ML-r2SCAN predicts that Zn2SnSiAs4 [C2, monoclinic] has a static permittivity of 14.3.
ML-r2SCAN predicts that the (110) surface of FrRb2TaTe4 [I-42m, tetragonal] has a surface energy of 0.14 J/m2.
an ML model of the study of adsorption in HSE06+D4 (starting from r2SCAN's structures) gives the (001) surface of mullite-type Bi2Al4O9 an adsorption energy of H by HSE06+D4 of 0.32 eV.
ML-HSE06 on a learned potential's paths gives lithium vacancy migration in Li6MgCd2Ge3S12 [Pmn21, orthorhombic] (ion charge: 1, path: the easiest) a migration barrier of 0.62 eV.
ML-r2SCAN gives Al3Ta on amorphous Al2O3 (remark: a learned potential made the glass) a unrelaxed work of separation of 1.57 J/m².
ML-r2SCAN gives TaW5 [Cmmm, orthorhombic] a plasma frequency of 6.58 eV.
ML-HSE06 gives the (120) surface of CdNi2Sb6O18 [Pbcn, orthorhombic] (from the bulk band edges) an ionization energy of 8.19 eV.
ML-r2SCAN+rVV10 gives Cu4CrSe5 [P3m1] an estimated band gap of 0.00 eV.
ML-r2SCAN gives Sb2SeS4 [Imma] a bulk modulus of 26.5 GPa.
ML-r2SCAN predicts that a-Si0.61Al0.24Ge0.15O1.88 (remark: a learned potential made the glass) has a static dielectric constant of 4.73.
ML-r2SCAN gives Co0.55B0.26Ti0.19 metallic glass (remark: a learned potential made the glass) a formation energy of -0.19 eV/atom.
ML-r2SCAN with HSE06 band edges predicts that an aluminum-for-zinc substitution (AlZn) in CdZn2S3 [Cc, monoclinic] (remark: further charges may be stable) has a transition level above valence band (+1/0) of 2.79 eV.
ML-r2SCAN+rVV10 with HSE06 band edges predicts that the ZrSiTe/single-layer SnSe contact (remark: this method failed a lab check) has an electron barrier of 1.42 eV.
ML-r2SCAN+rVV10 gives the As(0001)/single-layer GeSe contact a unrelaxed work of separation of 0.36 J/m².
ML-r2SCAN+U predicts that C4H4Mn3O10P2 [P-1] has a hole mass of 18.4 m_e.
ML-r2SCAN predicts that Na9Be3ZnF17 [Pn-3, cubic] has a shear modulus of 25.3 GPa.
ML-r2SCAN predicts that the interchange of one Co atom and one As atom in NiAs-type CoAs (charge: 0) has an energy to exchange two nearby atoms of 4.47 eV.
ML-r2SCAN and r2SCAN+rVV10 gives C7H5BrO2 [P21/c, monoclinic] a static permittivity of 4.23.
ML-r2SCAN+U predicts that V2CrSeO8 [P-4m2, tetragonal] has a mean electron mass of 3.0 m_e.
ML-r2SCAN+rVV10 gives SnSbTeSI [R-3m, rhombohedral] a bulk modulus of 27.2 GPa.
ML-r2SCAN+rVV10 gives a neutral silver-site vacancy (VAg) in Sr3Ag5 [R-3m, rhombohedral] (Ag-rich conditions) a defect formation energy of 0.63 eV.
ML-r2SCAN gives the (13-1) surface of MgSi4C4 [Pm, monoclinic] (from the bulk band edges) an ionization energy of 4.94 eV.
ML-r2SCAN, quasi-harmonic to first order gives Hf3NbPd2 [P4/mmm, tetragonal] a mean linear thermal expansion at 300 K by r2SCAN of 8.8 10⁻⁶/K.
ML-r2SCAN with HSE06 band edges predicts that a tellurium-for-selenium substitution (TeSe) in Hf2N2Se [P63/mmc, hexagonal] (at the defect's most favorable μ limit) (remark: further charges may be stable) has a formation energy with Fermi level in mid gap of 0.42 eV.